# A fitted model's guesses for possibly hypothetical materials (not simulated directly)

At the ML-r2SCAN+rVV10 level, Cd5TePPd2 in Fm-3m shows a density of 7.99 g cm⁻³.

According to ML-DFT-r2SCAN, LaPdCuAl5 in Imm2 has a density of 5.09 g cm⁻³.